| formula | space group | case | functional | remark | result |
|---|---|---|---|---|---|
| tetragonal Co₆Mn₂PO₉F₈ | I4₁/amd, no. 141 | - | ML-r2SCAN+U | - | bulk modulus B 154 GPa |
| Mn2Br2S | Cmc21 | Br on S's site | ML-HSE | further charges may be stable | transition level ε(0/-) measured from the VBM 3.03 eV |